Crystal  Space group  Case  Method  Energy to exchange two nearby atoms [eV]
BiFeO3 (bismuth iron oxide)  Pna21  single Bi ↔ Fe site swap, charge: 0  ML-r2SCAN meta-GGA  2.26
Mn2IrGe2  I4/mmm  single Ge ↔ Mn site swap, charge: 0  ML-r2SCAN meta-GGA  1.60
CaGeO3 (calcium metagermanate)  R-3  single Ca ↔ Ge site swap, charge: 0  ML-r2SCAN meta-GGA  3.69
GaCoMnTa  F-43m  single Ta ↔ Ga site swap, charge: 0  ML-r2SCAN meta-GGA  1.47
TiW5Ru3Sn  P4/nmm  W and Ti on each other's sites, charge: 0  ML-r2SCAN meta-GGA  -0.33
Hf3B2  P4/mbm  single B ↔ Hf site swap, charge: 0  ML-r2SCAN meta-GGA  8.17
Ga2GeO4F2  Pnma  single O ↔ Ga site swap, charge: 0  ML-r2SCAN meta-GGA  11.23
Ta4Zr9O3  P63/mmc  single Ta ↔ Zr site swap, charge: 0  ML-r2SCAN meta-GGA  0.89
ScSb15O24  Pm  Sc and O on each other's sites, charge: 0  ML-r2SCAN meta-GGA  6.33
ZnTe2  P21/m  Zn and Te on each other's sites, charge: 0  ML-r²SCAN+rVV10  2.04
ordered W0.5Mo0.5  P-1  single Mo ↔ W site swap, charge: 0  ML-r2SCAN meta-GGA  -0.06
Ir2CoGa6Zr3  P-6  single Ir ↔ Ga site swap, charge: 0  ML-r2SCAN meta-GGA  1.20
Ba2Ca11La3Zn2In12  P4  In and La on each other's sites, charge: 0  ML-r2SCAN meta-GGA  1.18
Y5Te2O12  C2/m  Te and Y on each other's sites, charge: 0  ML-r2SCAN meta-GGA  2.04
SnHgAg2Se4  I-42m  single Ag ↔ Hg site swap, charge: 0  ML-r²SCAN+rVV10  0.08
Pt3Sn  P63/mmc  Pt and Sn on each other's sites, charge: 0  ML-r2SCAN meta-GGA  1.88
Ga3Zn  Pm-3m  Ga and Zn on each other's sites, charge: 0  ML-r2SCAN meta-GGA  0.05
GaBe8Mg7S16  P2  single Mg ↔ Ga site swap, charge: 0  ML-r²SCAN+rVV10  -0.31
SnHgCu2Se4  I-42m  single Cu ↔ Hg site swap, charge: 0  ML-r2SCAN meta-GGA  0.21
Ti2Mg5N6  P-1  single Mg ↔ Ti site swap, charge: 0  ML-r2SCAN meta-GGA  0.85
Al4IrRhLa2  Amm2  single La ↔ Al site swap, charge: 0  ML-r2SCAN meta-GGA  2.19
Pd2RuMg3  P4/mmm  Pd and Ru on each other's sites, charge: 0  ML-r2SCAN meta-GGA  -0.06
Sr2Si (distrontium silicide)  Pnma  single Sr ↔ Si site swap, charge: 0  ML-r2SCAN meta-GGA  4.35
Ru2Ni  Pnma  single Ni ↔ Ru site swap, charge: 0  ML-r2SCAN meta-GGA  -0.06